Machine-learning estimates, not calculations

formula & theory & remark & work of separation [J/m²] \\
\hline
MgPd (110)/Ta5N6 (0001) interface & estimated r²SCAN+rVV10 & - & 2.67 \\
Pm-3m HoRh(111) on P63/mcm Zr5Al3C(0001) & estimated r²SCAN+rVV10 & - & 3.95 \\
HfC (100)/Bi12GeO20 (100) interface & estimated r²SCAN+rVV10 & this method failed a lab check: work of separation & 1.69 \\
rock-salt NbN (100)/Ta2GaC (0001) interface & estimated r²SCAN+rVV10 & - & 3.46 \\
CaMg2N2 (10-11)/HgCdO2 (11-1) interface & estimated r²SCAN+rVV10 & - & 1.64 \\
Fm-3m HfC(100) on I4/mcm Hf2Si(001) & estimated r²SCAN+rVV10 & - & 3.66 \\
I4/mmm VNi3(112) on P63/mmc Cd(10-10) & estimated r²SCAN+rVV10 & - & 2.77 \\
Ho (10-10)/Re (0001) interface & estimated r²SCAN+rVV10 & - & 3.89 \\
VB (010)/HfN (100) interface & estimated r²SCAN+rVV10 & - & 2.97 \\
Rb2S3 (010)/Si3Ge (110) [diamond structure (100)] interface & estimated r²SCAN+rVV10 & - & 1.42 \\
P-31c Ti3O(0001) on Cmcm HfSi2(010) & estimated r²SCAN+rVV10 & - & 5.16 \\
P6/mmm YSi2(10-10) on R-3m Ti5Al2C3(0001) & estimated r²SCAN+rVV10 & - & 3.57 \\